Estimated by a model fitted to DFT

Mo₃Al₂C(100)/AgCd₂GaS₄(110) / estimated r²SCAN+rVV10 (remark: this method failed a lab check: work of separation) / work of separation 1.68 J/m²
InS(010)/AlAs(110) / estimated r²SCAN+rVV10 / work of separation 1.33 J/m²
Pm-3m FeNi3(111) on R-3m SrSn2As2(0001) / estimated r²SCAN+rVV10 / work of separation 1.73 J/m²
Fm-3m TaC(100) on Pnnm PtGe2(101) / estimated r²SCAN+rVV10 / work of separation 1.97 J/m²
DyH₂(111)/Ti₃Se₄(101̄0) / estimated r²SCAN+rVV10 / work of separation 1.46 J/m²
Lu₂Sn₂O₇(110)/InNbO₄(110) / estimated r²SCAN+rVV10 / work of separation 1.64 J/m²
WC(101̄0)/TaBO₄(110) / estimated r²SCAN+rVV10 (remark: this method failed a lab check: work of separation) / work of separation 1.15 J/m²
tetragonal PbTiO₃(210)/Mg₃NF₃(100) / estimated r²SCAN+rVV10 / work of separation 1.61 J/m²